Machine-learning estimates, not calculations

ML-predicted r²SCAN+rVV10 predicts that the TiS3(001) (P21/m)/TmOI(001) (P4/nmm) interface has an ideal work of separation of 0.2 J m⁻².
ML-predicted r²SCAN+rVV10 predicts that the Cr(100) (Im-3m)/SrIn2O4(100) (Pnma) interface (remark: this method failed a lab check: work of separation) has an ideal work of separation of 2.8 J m⁻².